Rough figures, taken from calculations and perturbed at random.

Approximate PBE0 metastable transition level above valence band (-1/-2) for oxygen substituting for nitrogen complexed with oxygen substituting for nitrogen (ON–ON) in AlN: 5.81 eV.
The entry for carbon substituting for oxygen (CO) in baddeleyite (ZrO$_2$) records the approximate PBE0 metastable transition level above valence band (+3/+2) as 3.59 eV.
Approximate HSE metastable transition level above valence band (-3/-4) for boron substituting for silicon complexed with a vacant nitrogen site (BSi–VN) in beta-Si$_3$N$_4$ (P6$_3$/m) (remark: B_Si–v_N(-4) can rearrange into a lower defect; the host may rearrange around B_Si–v_N(-4); B_Si–v_N(-4) may not be converged): 5.86 eV.
The approximate HSE number for the metastable transition level above valence band (+3/+2) of nitrogen substituting for oxygen complexed with tungsten substituting for hafnium (NO–WHf) in ordered Hf$_{0.5}$Zr$_{0.5}$O$_2$ (Pc, ordered alloy phase) (remark: a level of N_O–W_Hf may be missing) is about 1.49 eV.
